Task: estimate the ML-r2SCAN+rVV10 result for SrNbVO6 in P3.
Answer: average linear thermal expansivity at room temperature 9 ×10⁻⁶ K⁻¹

Q: What does ML-r2SCAN give for Na3Au in Pm-3m?
A: The average linear thermal expansivity at room temperature is 36 ×10⁻⁶ K⁻¹.

Task: estimate the ML-r2SCAN result for Ni$_2$SiP$_5$ in C2/m.
Answer: average linear thermal expansivity at room temperature 7 ×10⁻⁶ K⁻¹

Q: What does ML-r2SCAN, quasi-harmonic to first order give for Zr4P5 in I4/m?
A: The mean linear thermal expansion coefficient at room temperature from r2SCAN is 8 ×10⁻⁶ K⁻¹.